Estimated by a model fitted to DFT

Formula & Symmetry & Case & Method & Result \\
\hline
bixbyite In2O3 & Ia-3 & Cu on In's site next to Na on In's site & ML-estimated HSE06 hybrid DFT & binding energy (positive if they attract) (Cu_In(0) + Na_In(-2) → Cu_In–Na_In(-2)) 0.55 eV \\
Ge & - & selenium substitutional neighboring a phosphorus substitutional & estimated HSE06 hybrid DFT & binding energy (positive if they attract) (between neutral defects) 0.47 eV \\
2H-MoS₂ & P6₃/mmc, #194 & strontium dopant on a molybdenum site neighboring a boron dopant on a molybdenum site & ML-HSE06 hybrid DFT & binding energy (positive if they attract) (B_Mo(-1) + Sr_Mo(-1) → B_Mo–Sr_Mo(-2)) 1.24 eV \\
beta-Si₃N₄ & P6₃/m, #176 & zinc dopant on a silicon site neighboring a carbon dopant on a nitrogen site & ML-HSE06 hybrid DFT & binding energy (positive if they attract) (C_N(+1) + Zn_Si(0) + h⁺ → C_N–Zn_Si(+2)) 2.66 eV \\
cubic BN & - & sodium in an interstitial position neighboring a vacancy on the nitrogen sublattice & ML-predicted HSE06 hybrid DFT & binding energy (positive if they attract) (v_N(0) + Na_i(+1) → v_N–Na_i(+1)) 1.86 eV \\
monoclinic HfO₂ & - & phosphorus dopant on a hafnium site neighboring a magnesium dopant on a hafnium site & ML-estimated HSE06 hybrid DFT & binding energy (positive if they attract) (Fermi level at the host's own trapped hole's level) 0.43 eV \\
zinc-blende SiGe & F-43m & O on Ge's site next to interstitial F, an ordered alloy & estimated HSE06 hybrid DFT & binding energy (positive if they attract) (O_Ge(0) + F_i(-1) → O_Ge–F_i(-1)) 1.46 eV \\
CaF₂ & Fm3̄m, #225 & nitrogen in an interstitial position neighboring copper in an interstitial position & surrogate HSE06 hybrid DFT & binding energy (positive if they attract) (Cu_i(+1) + N_i(+1) → Cu_i–N_i(+2)) 0.42 eV \\
ZrSiO4 & I41/amd & Ca on Zr's site next to P on Zr's site & ML-estimated HSE06 hybrid DFT & binding energy (positive if they attract) (between neutral defects) 4.98 eV \\
ZnO & - & silicon dopant on a zinc site neighboring a lanthanum dopant on a zinc site & estimated HSE06 hybrid DFT & binding energy (positive if they attract) (Fermi level at the conduction band's bottom) -0.81 eV \\
beta-Ga₂O₃ & C2/m, #12 & antimony dopant on a gallium site neighboring a carbon dopant on an oxygen site & ML-HSE06 hybrid DFT & binding energy (positive if they attract) (C_O(0) + Sb_Ga(+1) → C_O–Sb_Ga(+1)) 1.41 eV \\
ZnSe & - & lithium in an interstitial position neighboring a tin dopant on a zinc site & ML-estimated HSE06 hybrid DFT & binding energy (positive if they attract) (Sn_Zn(+2) + Li_i(+1) → Sn_Zn–Li_i(+3)) -0.78 eV \\
anatase (TiO₂) & - & vacancy on the titanium sublattice neighboring a scandium dopant on a titanium site & surrogate HSE06 hybrid DFT & binding energy (positive if they attract) (Fermi level at the host's own trapped hole's level) 0.75 eV \\
sinoite (Si₂N₂O) & - & vacancy on the oxygen sublattice neighboring a selenium dopant on an oxygen site & estimated HSE06 hybrid DFT & binding energy (positive if they attract) (Se_O(0) + v_O(+2) → Se_O–v_O(+2)) 0.51 eV \\
GaN & - & oxygen in an interstitial position neighboring hydrogen in an interstitial position & ML-estimated HSE06 hybrid DFT & binding energy (positive if they attract) (Fermi level at the conduction band's bottom) 1.36 eV \\
HfZrO4 & Pc & interstitial N next to interstitial O, an ordered alloy & ML-estimated HSE06 hybrid DFT & binding energy (positive if they attract) (N_i(+1) + O_i(-2) → N_i–O_i(-1)) 1.03 eV \\
hexagonal La2O3 & P-3m1 & O on La's site next to W on La's site & ML-HSE06 hybrid DFT & binding energy (positive if they attract) (O_La(+1) + W_La(+3) → O_La–W_La(+4)) 0.5 eV \\
CuAu-I ordered In₀.₅Ga₀.₅As & P4̄m2, #115 & oxygen dopant on an arsenic site neighboring a molybdenum dopant on an indium site, chemically ordered alloy & ML-HSE06 hybrid DFT & binding energy (positive if they attract) (Mo_In(+1) + O_As(+1) → Mo_In–O_As(+2)) -0.08 eV \\
α-quartz SiO₂ & - & copper in an interstitial position neighboring a germanium dopant on a silicon site & ML-HSE06 hybrid DFT & binding energy (positive if they attract) (Fermi level at mid-gap) 0.1 eV \\
rhombohedral LaAlO₃ & - & lutetium dopant on an aluminum site neighboring a silver dopant on an aluminum site & ML-estimated HSE06 hybrid DFT & binding energy (positive if they attract) (between neutral defects) 0.2 eV \\
alpha-Al₂O₃ & R3̄c, #167 & hydrogen in an interstitial position neighboring an arsenic dopant on an aluminum site & ML-predicted HSE06 hybrid DFT & binding energy (positive if they attract) (between neutral defects) 1.64 eV \\
GaAs & - & copper in an interstitial position neighboring a sulfur dopant on an arsenic site & ML-HSE06 hybrid DFT & binding energy (positive if they attract) (S_As(+1) + Cu_i(+1) → S_As–Cu_i(+2)) -0.3 eV \\
4H-SiC & P63mc & Pt on C's site next to interstitial Cu & ML-HSE06 hybrid DFT & binding energy (positive if they attract) (Pt_C(+1) + Cu_i(+1) → Pt_C–Cu_i(+2)) 0.26 eV \\
wurtzite AlN & P63mc & interstitial Be next to interstitial H & surrogate HSE06 hybrid DFT & binding energy (positive if they attract) (between neutral defects) 2.22 eV \\
Si & - & silver substitutional neighboring a silver substitutional & estimated HSE06 hybrid DFT & binding energy (positive if they attract) (between neutral defects) 1.71 eV \\
AlAs & - & rhenium dopant on an aluminum site neighboring a beryllium dopant on an aluminum site & ML-estimated HSE06 hybrid DFT & binding energy (positive if they attract) (Be_Al(-1) + Re_Al(0) → Be_Al–Re_Al(-1)) 0.07 eV \\
monoclinic ZrO2 & P21/c & Ti on Zr's site next to Ti on Zr's site & surrogate HSE06 hybrid DFT & binding energy (positive if they attract) (between neutral defects) 0.11 eV \\
α-SnO & - & nitrogen dopant on an oxygen site neighboring a nitrogen dopant on an oxygen site & estimated HSE06 hybrid DFT & binding energy (positive if they attract) (N_O(-1) + N_O(-1) → N_O–N_O(-2)) -0.19 eV \\
diamond (C) & - & beryllium in an interstitial position neighboring a phosphorus substitutional & ML-HSE06 hybrid DFT & binding energy (positive if they attract) (P_C(+1) + Be_i(+1) → P_C–Be_i(+2)) -1.29 eV \\
2H-WS₂ & P6₃/mmc, #194 & nickel dopant on a tungsten site neighboring an indium dopant on a tungsten site & estimated HSE06 hybrid DFT & binding energy (positive if they attract) (In_W(-1) + Ni_W(0) → In_W–Ni_W(-1)) 0.13 eV \\
tetragonal rutile SnO₂ & - & hydrogen in an interstitial position neighboring a scandium dopant on a tin site & estimated HSE06 hybrid DFT & binding energy (positive if they attract) (Fermi level at mid-gap) 0.82 eV \\
GaP & - & hydrogen in an interstitial position neighboring a titanium dopant on a gallium site & surrogate HSE06 hybrid DFT & binding energy (positive if they attract) (Ti_Ga(+1) + H_i(+1) → Ti_Ga–H_i(+2)) -0.15 eV \\